P4/nmm SrHBr(001) on P4/mcc NbS4(110) by ML-r2SCAN+rVV10 (remark: this method failed a lab check) → work of separation 0.3 J/m²
cubic TiN(100)/hexagonal Zr(101̄1) junction by ML-r2SCAN+rVV10 (remark: this method failed a lab check) → work of separation 3.1 J/m²
cubic SrTiO₃(100)/orthorhombic TaB(010) junction, fit 2 by ML-r2SCAN+rVV10 (remark: this method failed a lab check) → work of separation 3.4 J/m²
hexagonal Zn(0001)/cubic YZn(110) junction, fit 2 by ML-r2SCAN+rVV10 (remark: this method failed a lab check) → work of separation 2.1 J/m²
cubic Cu₃TaTe₄(110)/trigonal BaZnO₂(101̄2) junction, fit 2 by ML-r2SCAN+rVV10 (remark: this method failed a lab check) → work of separation 1.0 J/m²
orthorhombic Pd₂B(101)/orthorhombic BiF₃(101) junction by ML-r2SCAN+rVV10 (remark: this method failed a lab check) → work of separation 0.7 J/m²
cubic SiC₂N₄(110)/TiO₂(110) [P4₂/mnm] junction by ML-r2SCAN+rVV10 (remark: this method failed a lab check) → work of separation 0.7 J/m²
tetragonal NbP(103)/orthorhombic WP₂(010) junction by ML-r2SCAN+rVV10 (remark: this method failed a lab check) → work of separation 1.8 J/m²
cubic YSe(100)/cubic Al(100) junction by ML-r2SCAN+rVV10 (remark: this method failed a lab check) → work of separation 1.3 J/m²
tetragonal NbRu(101)/tetragonal AgAlTe₂(110) junction by ML-r2SCAN+rVV10 (remark: this method failed a lab check) → work of separation 2.0 J/m²
hexagonal Ti(0001)/tetragonal Mo₂B(101) junction by ML-r2SCAN+rVV10 (remark: this method failed a lab check) → work of separation 5.4 J/m²
cubic CdSe(100)/orthorhombic Sr₃Sn₂O₇(100) junction by ML-r2SCAN+rVV10 (remark: this method failed a lab check) → work of separation 0.7 J/m²
cubic V₃Sb(100)/orthorhombic MoO₃(100) junction by ML-r2SCAN+rVV10 (remark: this method failed a lab check) → work of separation 3.2 J/m²
orthorhombic LiC(101)/orthorhombic ScAlN₂(100) [wurtzite (11-20)] junction by ML-r2SCAN+rVV10 (remark: this method failed a lab check) → work of separation 1.2 J/m²
I-42d CuInTe2(110) on P3221 SiO2(10-11), fit 2 by ML-r2SCAN+rVV10 (remark: this method failed a lab check) → work of separation 1.2 J/m²
tetragonal BaWO₄(001)/tetragonal BiOBr(001) junction by ML-r2SCAN+rVV10 (remark: this method failed a lab check) → work of separation 0.4 J/m²